Estimated by a model fitted to DFT

hexagonal Ti (10-11)/Chevrel-phase Mo3Te4 (01-12) stack by ML-estimated r²SCAN+rVV10 -> work of separation (WoS) 2.1 J/m^2
hexagonal La (0001)/tetragonal Ni2B (211) stack by ML-estimated r²SCAN+rVV10 -> work of separation (WoS) 3.6 J/m^2
P63/mmc Cd(10-11) on P63/mmc AuSn(0001) by ML-estimated r²SCAN+rVV10 -> work of separation (WoS) 2 J/m^2
β-Ta2N (10-10)/TaN (10-10) (P-62m) stack by ML-estimated r²SCAN+rVV10 -> work of separation (WoS) 5 J/m^2
CsCl-type YbPd (111)/tetragonal NbPd3 (112) stack by ML-estimated r²SCAN+rVV10 -> work of separation (WoS) 3.1 J/m^2
cubic MgPd (110)/rhombohedral RbErS2 (0001) stack by ML-estimated r²SCAN+rVV10 (remark: this method failed a lab check: work of separation) -> work of separation (WoS) 0.3 J/m^2
cubic BP (110)/rhombohedral GeSb2Te4 (0001) stack by ML-estimated r²SCAN+rVV10 -> work of separation (WoS) 0.3 J/m^2
P-31m CdAs2O6(10-12) on P41212 SiO2(001) by ML-estimated r²SCAN+rVV10 -> work of separation (WoS) 2.4 J/m^2
F-43m CuCl(110) on I-4 Cu2ZnSnS4(100) by ML-estimated r²SCAN+rVV10 -> work of separation (WoS) 0.7 J/m^2
P63/mmc Nb2GaC(0001) on R-3 CaSnO3(0001) by ML-estimated r²SCAN+rVV10 (remark: this method failed a lab check: work of separation) -> work of separation (WoS) 2.1 J/m^2
tetragonal CoGa3 (001)/CsCl-type PrHg (100) stack by ML-estimated r²SCAN+rVV10 -> work of separation (WoS) 3 J/m^2
hexagonal Zr5Ge3 (10-10)/hexagonal TaSi2 (10-10) stack by ML-estimated r²SCAN+rVV10 -> work of separation (WoS) 4 J/m^2
trigonal MgBe2N2 (0001)/zinc-blende BeTe (111)B stack by ML-estimated r²SCAN+rVV10 -> work of separation (WoS) 0.8 J/m^2
P6/mmm BaAg5(10-10) on P6/mmm AlB2(10-11) by ML-estimated r²SCAN+rVV10 -> work of separation (WoS) 1.6 J/m^2
hexagonal Pt2Si3 (10-10)/rhombohedral NaYS2 (10-14) stack by ML-estimated r²SCAN+rVV10 (remark: this method failed a lab check: work of separation) -> work of separation (WoS) 0.8 J/m^2
cubic Ni3Ge (100)/orthorhombic SrZrO3 (010) stack by ML-estimated r²SCAN+rVV10 (remark: this method failed a lab check: work of separation) -> work of separation (WoS) 2.3 J/m^2
tetragonal Sr2Nb5O9 (001)/orthorhombic Pb2OClF (010) stack by ML-estimated r²SCAN+rVV10 (remark: this method failed a lab check: work of separation) -> work of separation (WoS) 0.8 J/m^2
cubic TaN (100)/orthorhombic BiF3 (010) stack by ML-estimated r²SCAN+rVV10 (remark: this method failed a lab check: work of separation) -> work of separation (WoS) 1.8 J/m^2
rhombohedral Sb2Te3 (0001)/rhombohedral AlF3 (10-11) stack by ML-estimated r²SCAN+rVV10 -> work of separation (WoS) 0.2 J/m^2
hexagonal TaSi2 (10-10)/tetragonal PdHg (111) stack by ML-estimated r²SCAN+rVV10 -> work of separation (WoS) 3.1 J/m^2
Pm-3m HoRh(100) on R-3m LiPb(01-12) by ML-estimated r²SCAN+rVV10 -> work of separation (WoS) 2.3 J/m^2
CoAl(110) on ZrN(001) (rock salt structure) by ML-estimated r²SCAN+rVV10 (remark: this method has passed no lab check, and failed one on pairs that react) -> interfacial cleavage energy 2.7 J/m^2
cubic GeTe (110)/α-BaCu2S2 (001) stack by ML-estimated r²SCAN+rVV10 -> work of separation (WoS) 0.7 J/m^2
monoclinic Ta2Se3 (10-1)/fcc Th (100) stack by ML-estimated r²SCAN+rVV10 -> work of separation (WoS) 1.7 J/m^2